Sr3Ti2SiB6O18 [No. 2] by ML-r2SCAN meta-GGA -> shear modulus 63 GPa
SrHfB2O6 [No. 60] by ML-r2SCAN meta-GGA -> bulk modulus 104 GPa
AuYCaS3 [No. 63] by ML-r2SCAN+rVV10 -> mean electron mass 0.64 m_e
bilayer RhSeO by ML-r2SCAN+rVV10 (remark: this method failed a lab check) -> work of separation 0.510 J/m²
a-Zn0.42Sn0.37Al0.16Ga0.05Ox by ML-r2SCAN+rVV10 (remark: a learned potential made the glass) -> Young's modulus 119 GPa
P-phase copper(I) tetrathiomolybdate, Cl at the S position by ML-HSE06 hybrid DFT (remark: further charges may be stable) -> transition level above valence band (+1/0) 0.91 eV
amorphous Co79B16Ni5 by ML-r2SCAN meta-GGA (remark: a learned potential made the glass) -> formation energy 0.06 eV/atom
NaMg3(HAsO4)2(AsO4) [C2/c] by ML-r2SCAN meta-GGA -> hole mass 7.6 m_e